Compound	Space group	Functional	Estimated band gap [eV]
MnNi5Te	P4/mmm	ML-DFT (r2SCAN)	0.00